Machine-learning estimates, not calculations

## monoclinic ZrO2 (P21/c), nearest-neighbour configuration of a single B atom replacing Zr and a single Si atom replacing Zr
estimated HSE06 results
remark: shallow levels aren't counted
transition level above valence band (+1/0): 0.91 eV

## monoclinic HfO2, As in place of one Hf atom next to an O interstitial
surrogate HSE06 results
remark: shallow levels aren't counted
-3/-5 charge-state transition energy above the VBM: 5.32 eV

## 4H-SiC (P63mc), vanadium (V, which isn't a vacancy) on Si's site next to interstitial Cu
ML-DFT-HSE06 results
remark: shallow levels aren't counted
(0/-1) acceptor level above the valence band: 3.01 eV